Machine-learning estimates, not calculations

compound & theory & remark & work of separation [J m-2] \\
\hline
tetragonal TaAs (001) grown on orthorhombic NiGe (001) & ML-predicted r2SCAN+rVV10 & - & 3.04 \\
rhombohedral Ni3S2 (01-12) grown on cubic SrTiO3 (110) & ML-predicted r2SCAN+rVV10 & this method failed a lab check: work of separation & 1.6 \\
Pm-3m TiTc(111) on Pnma SnS(100) & ML-predicted r2SCAN+rVV10 & this method failed a lab check: work of separation & 2.89 \\
cubic LaZn (100) grown on monoclinic PbTi3O7 (100) & ML-predicted r2SCAN+rVV10 & this method failed a lab check: work of separation & 2.37 \\
P63/mmc MgMoN2(0001) on P42/mnm SnO2(100) & ML-predicted r2SCAN+rVV10 & - & 2.4 \\
film of Cu3Au (111) on V-ended V3Si (001) & ML-predicted r2SCAN+rVV10 & this method has passed no lab check, and failed one on pairs that react & 3.73 \\
orthorhombic FeB (110) grown on tetragonal W5Si3 (110) & ML-predicted r2SCAN+rVV10 & - & 4.34 \\
tetragonal Nb5Si3 (100) grown on orthorhombic TiGe2 (111) & ML-predicted r2SCAN+rVV10 & - & 3.48 \\
cubic Ti2C (100) grown on tetragonal Ba2CaWO6 (001) & ML-predicted r2SCAN+rVV10 & this method failed a lab check: work of separation & 3.01 \\
I4/mcm W2B(211) on Pm-3m MgAu(110) & ML-predicted r2SCAN+rVV10 & - & 2.84 \\
tetragonal BaHfN2 (001) grown on half-Heusler VFeSb (100) & ML-predicted r2SCAN+rVV10 & - & 1.91 \\
film of RuAl (110) on Sr-ended SrZrO3 (010) & ML-predicted r2SCAN+rVV10 & this method failed a lab check: a work of adhesion's change between two substrates & 0.99 \\
Pm-3m YMg(100) on Pm-3n Nb3Au(111) & ML-predicted r2SCAN+rVV10 & - & 3.1 \\
TaN (10-10) [P-6m2] grown on monoclinic AlNbO4 (001) & ML-predicted r2SCAN+rVV10 & this method failed a lab check: work of separation & 0.63 \\
bcc Mo (111) grown on rhombohedral RbLuS2 (10-14) & ML-predicted r2SCAN+rVV10 & this method failed a lab check: work of separation & 1.39 \\
cubic Sc4C3 (100) grown on tetragonal ZrO2 (001) & ML-predicted r2SCAN+rVV10 & - & 2.01 \\
Fm-3m Co2FeAl(100) on P6/mmm NbB2(11-20) & ML-predicted r2SCAN+rVV10 & - & 4.6 \\
P6/mmm NbB2(10-11) on Fd-3m LiGa(111) & ML-predicted r2SCAN+rVV10 & - & 1.63 \\
cubic DyH2 (110) grown on hexagonal MoN (11-20) & ML-predicted r2SCAN+rVV10 & - & 2.88 \\
hexagonal LiO (0001) grown on sulvanite-type Cu3VSe4 (110) & ML-predicted r2SCAN+rVV10 & - & 0.76 \\
C15 HfMo2 (100) grown on orthorhombic Y3Ge4 (001) & ML-predicted r2SCAN+rVV10 & - & 3.79 \\
Pm-3n Mo3Si(110) on P213 PdGa(110) & ML-predicted r2SCAN+rVV10 & - & 4.64 \\
C2/c Cu6Sn5(001) on Fm-3m Pd(110) & ML-predicted r2SCAN+rVV10 & - & 3.55 \\
orthorhombic PtF4 (100) grown on monoclinic Ga2O3 (100) & ML-predicted r2SCAN+rVV10 & - & 1 \\